Machine-learning estimates, not calculations

{"formula": "Fm-3m Ag(100) on Fm-3m Au(111)", "xc": "ML-predicted r²SCAN+rVV10", "interfacial work of separation [J m-2]": 2.27}
{"formula": "hexagonal Mg(10-10)/L12 VRh3(110) interface", "xc": "ML-predicted r²SCAN+rVV10", "interfacial work of separation [J m-2]": 3.47}
{"formula": "cubic TiN(100)/orthorhombic Cu2CdGeS4(010) interface", "xc": "ML-predicted r²SCAN+rVV10", "remark": "this method failed a lab check: work of separation", "interfacial work of separation [J m-2]": 0.78}
{"formula": "body-centered cubic Ta(110)/tetragonal CdZnTe2(100) [zincblende (110)] interface", "xc": "ML-predicted r²SCAN+rVV10", "remark": "this method failed a lab check: work of separation", "interfacial work of separation [J m-2]": 1.93}
{"formula": "full-Heusler Co2FeAl(110)/monoclinic MoTe2(001) interface", "xc": "ML-predicted r²SCAN+rVV10", "interfacial work of separation [J m-2]": 1.28}
{"formula": "β-Co(100)/cubic TaC(100) interface", "xc": "ML-predicted r²SCAN+rVV10", "interfacial work of separation [J m-2]": 3.06}
{"formula": "cubic Ir3Ge7(110)/hexagonal AuSn(0001) interface", "xc": "ML-predicted r²SCAN+rVV10", "interfacial work of separation [J m-2]": 2.08}
{"formula": "D019 Ti3Al(10-10)/body-centered cubic V(100) interface", "xc": "ML-predicted r²SCAN+rVV10", "interfacial work of separation [J m-2]": 4.23}
{"formula": "Fm-3m Co2MnSi(111) on I4/mcm Ta5Si3(110)", "xc": "ML-predicted r²SCAN+rVV10", "interfacial work of separation [J m-2]": 4.76}
{"formula": "monoclinic Nb2O5(100)/cubic Rb2S(111) interface", "xc": "ML-predicted r²SCAN+rVV10", "interfacial work of separation [J m-2]": 0.37}
{"formula": "hexagonal PbI2(0001)/hexagonal SrAgP(10-10) interface", "xc": "ML-predicted r²SCAN+rVV10", "interfacial work of separation [J m-2]": 0.35}
{"formula": "tetragonal Ba3In2O6(001)/defect chalcopyrite ZnAl2Te4(100) interface", "xc": "ML-predicted r²SCAN+rVV10", "interfacial work of separation [J m-2]": 0.27}
{"formula": "rhombohedral MgAl2Se4(0001)/hexagonal BN(0001) interface", "xc": "ML-predicted r²SCAN+rVV10", "interfacial work of separation [J m-2]": 0.29}
{"formula": "R-3c Ni3C(11-23) on Im-3m Li(110)", "xc": "ML-predicted r²SCAN+rVV10", "interfacial work of separation [J m-2]": 2.51}
{"formula": "Na(110) on B-ended YB2(0001) (aluminium diboride structure)", "xc": "ML-predicted r²SCAN+rVV10", "remark": "this method has passed no lab check, and failed one on pairs that react", "interfacial work of separation [J m-2]": 2.47}
{"formula": "tetragonal ZnGeAs2(100)/orthorhombic SrSnO3(010) interface", "xc": "ML-predicted r²SCAN+rVV10", "interfacial work of separation [J m-2]": 1.4}